Surrogate-model predictions

[estimated HSE06] CaF2 (space group Fm-3m), Sb migration by the interstitial mechanism, fluorite-type, charge +3: migration barrier = 1.99 eV
[ML-estimated r2SCAN] wurtzite GaN, interstitial Fe, q = +3: energy barrier for diffusion (excluding formation) = 1.55 eV
[estimated r2SCAN] AlN, interstitial Sr atom in charge state +2, wurtzite: migration barrier = 0.95 eV
[ML-HSE06] ZnTe, Ta interstitial in charge state +3, zinc-blende: energy barrier for diffusion (excluding formation) = 1.31 eV
[ML-predicted r2SCAN] SiC, Ti substituting Si and migrating via a Si vacancy, q = 0, 4H: hopping barrier for long-range diffusion = 5.32 eV
[ML-r2SCAN] HfO2, Cd on Hf moving with a neighbouring V_Hf [-6], polar orthorhombic: kinetic barrier to long-range diffusion = 2.3 eV
[estimated r2SCAN] InP, mobile interstitial Cr [+3], zinc-blende: hopping barrier for long-range diffusion = 1.52 eV
[surrogate HSE06] ZnO (space group P63mc), F_int(+1), wurtzite: activation energy for migration = 1.83 eV